Approximate values from a learned model for known or invented materials:

ML-r2SCAN run on orthorhombic AgF4Y [Pbcn, no. 60] finished: sum of IR intensities = 1568 km/mol
ML-r2SCAN+U and HSE06 run on VMoW2O8 [P63/mmc] finished: sum of IR intensities = 13054 km/mol
ML-r2SCAN run on K3NaMo2O8 [P-3m1] finished: sum of IR intensities = 5629 km/mol
ML-r2SCAN run on monoclinic BaBi2O6Sr [P21, no. 4] finished: sum of IR intensities = 9777 km/mol
ML-r2SCAN run on orthorhombic Be6N8Sr [Imm2, no. 44] finished: sum of IR intensities = 13162 km/mol
ML-r2SCAN+rVV10 and r2SCAN run on trigonal O4SeSr5 [P-31m, no. 162] finished: sum of IR intensities = 5236 km/mol
ML-r2SCAN+U and HSE06 run on orthorhombic MnO8Sc2Te [Cmmm, no. 65] finished: sum of IR intensities = 14093 km/mol
ML-r2SCAN and HSE06 run on orthorhombic CuO2Pd [Pmna, no. 53] finished: sum of IR intensities = 1358 km/mol
ML-r2SCAN run on CsBrF4 [Immm] finished: sum of IR intensities = 1596 km/mol
ML-r2SCAN+U+rVV10 and HSE06 run on VSeO4 [P21/c] finished: sum of IR intensities = 4595 km/mol
ML-r2SCAN+rVV10 and r2SCAN run on Bi2OS2 [P-1] finished: sum of IR intensities = 4906 km/mol
ML-r2SCAN+rVV10 and r2SCAN run on Ag2CuPTeSe3 [Pmn21] finished: sum of IR intensities = 937 km/mol
ML-r2SCAN+rVV10 and r2SCAN run on tetragonal Bi2F12Sr [I41/acd, no. 142] finished: sum of IR intensities = 2388 km/mol
ML-r2SCAN+rVV10 and r2SCAN run on KCdCl3 [Pnma] finished: sum of IR intensities = 636 km/mol
ML-r2SCAN+rVV10 and r2SCAN run on orthorhombic CsScSe3Zn [Cmcm, no. 63] finished: sum of IR intensities = 1576 km/mol
ML-PBEsol+U run on tetragonal BaCuFeO5Sc [P4mm, no. 99] finished: sum of IR intensities = 7792 km/mol
ML-r2SCAN and HSE06 run on hexagonal B6Cd5Cu2O18Zn2 [P6222, no. 180] finished: sum of IR intensities = 22697 km/mol
ML-r2SCAN run on CaSn(SbO4)2 [C2/m] finished: sum of IR intensities = 8098 km/mol
ML-r2SCAN+rVV10 and r2SCAN run on BeZn3Ga8Te16 [P-1] finished: sum of IR intensities = 3559 km/mol
ML-r2SCAN+rVV10 and r2SCAN run on AgCdInSe3 [Cm] finished: sum of IR intensities = 888 km/mol
ML-r2SCAN run on tetragonal AlCaSe4Si [I-4, no. 82] finished: sum of IR intensities = 2208 km/mol
ML-r2SCAN+rVV10 and r2SCAN run on CsCdCl3 [Pnma] finished: sum of IR intensities = 623 km/mol
ML-r2SCAN run on orthorhombic Hf2La4O17V2Zr [C2221, no. 20] finished: sum of IR intensities = 31765 km/mol
ML-r2SCAN run on CuAlSiSe4 [I-4] finished: sum of IR intensities = 1965 km/mol